{"formula": "glassy Si0.79P0.15Ba0.06O2.02", "xc": "ML-r2SCAN with HSE06's shift", "remark": "a learned potential made the glass; this method failed a lab check", "predicted Tauc optical gap [eV]": 7.25}
{"formula": "Zr4Ta9Te6S12", "sg": "R-3m", "xc": "ML-r2SCAN+rVV10", "bulk modulus B_0 [GPa]": 66}
{"formula": "Ba2Nb6Ni5O22", "sg": "P-1", "case": "V_Ni migration, ion charge: 2, path: the easiest", "xc": "ML-HSE06 on a learned potential's paths", "migration energy barrier [eV]": 1.92}
{"formula": "La6Si2C", "sg": "P21/c", "xc": "ML-r²SCAN", "room-temperature resistivity [μΩ-cm]": 329}
{"formula": "bilayer Pt5AlI2", "xc": "ML-r2SCAN+rVV10", "remark": "this method failed a lab check", "work of separation W_sep [J/m^2]": 0.397}
{"formula": "SrTiO3/K0.5Na0.5Ta0.25Nb0.75O3 heterojunction (substrate: Ba0.5Pb0.5SnO3(001))", "xc": "an ML model of a dielectric-dependent hybrid + SOC", "remark": "this method failed a lab check", "band offset VBM(SrTiO3) − VBM(K0.5Na0.5Ta0.25Nb0.75O3) [eV]": 0.16}
{"formula": "Pr7AlNb8O32", "sg": "C2", "xc": "ML-HSE", "remark": "4f levels left out", "predicted energy gap [eV]": 5.25}
{"formula": "AuFe5N6", "sg": "C2", "xc": "ML-r²SCAN", "G [GPa]": 42.0}
{"formula": "CsThBS4", "sg": "P21/m", "case": "B_Th, under the most favorable growth conditions for the defect", "xc": "ML-r2SCAN+rVV10 with HSE06 band edges", "remark": "further charges may be stable", "formation energy ΔE_f with the Fermi level at the center of the bandgap [eV]": 1.67}
{"formula": "NaTaO3/PbSnO3 heterojunction (substrate: BiAl0.25Sc0.75O3(001))", "xc": "an ML model of a dielectric-dependent hybrid + SOC", "remark": "this method failed a lab check", "band offset VBM(NaTaO3) − VBM(PbSnO3) [eV]": -0.75}
{"formula": "Cu3Au", "sg": "Fm-3m", "case": "(110) facet", "xc": "ML-r²SCAN", "electron work function [eV]": 4.77}
{"formula": "Mo7P6Se9O24", "sg": "Cm", "xc": "ML-HSE", "predicted energy gap [eV]": 1.72}
{"formula": "Al2SiO5", "sg": "P-1", "case": "(010) facet", "xc": "ML-r²SCAN", "E_vac − E_VBM [eV]": 7.33}
{"formula": "La3AgIn2Se8", "sg": "Cmc21", "case": "temperature: 300", "xc": "ML-r²SCAN", "isotopically pure average lattice thermal conductivity at room temperature (r2SCAN, BTE) [W/mK]": 0.65}
{"formula": "MgCoO2", "sg": "P3m1", "case": "V_O", "xc": "ML-DD-RSH-CAM", "remark": "further charges may be stable", "(0/+) level relative to the valence band maximum [eV]": 2.74}
{"formula": "PdAg", "sg": "P63/mmc", "xc": "ML-r2SCAN+rVV10", "G [GPa]": 46.6}
{"formula": "glassy As0.44Se0.28S0.18Sb0.1", "xc": "an ML model of a learned potential", "mass density (ρ) [g/cm³]": 4.16}
{"formula": "MgZrS3", "sg": "Pnma", "case": "Nb_Zr", "xc": "ML-HSE", "remark": "further charges may be stable", "(0/+) level relative to the valence band maximum [eV]": 1.24}
{"formula": "La2Mg14Zr8CoNi7", "sg": "P2", "xc": "ML-r²SCAN", "G [GPa]": 33.9}
{"formula": "Ta5Si3/diamond (111) Schottky contact", "xc": "ML-r2SCAN with HSE06 band edges", "remark": "this method failed a lab check", "φ_Bn [eV]": 4.23}
{"formula": "MgNi12B6", "sg": "P21", "xc": "ML-r²SCAN", "predicted energy gap [eV]": 0.00}
{"formula": "a-Be0.9Ti0.1O1.1/GaN insulator-semiconductor interface", "xc": "ML-r2SCAN with hybrid band edges", "remark": "a learned potential made the glass; this method failed a lab check", "conduction band offset (Be0.9Ti0.1O1.1 minus GaN) [eV]": 2.03}
{"formula": "amorphous Al56W29Si15 oxide", "xc": "ML-r²SCAN", "remark": "a learned potential made the glass", "static dielectric constant": 7.44}
{"formula": "Hg2Be8STe9", "sg": "Pm", "xc": "ML-HSE06 with spin-orbit coupling", "predicted energy gap [eV]": 1.63}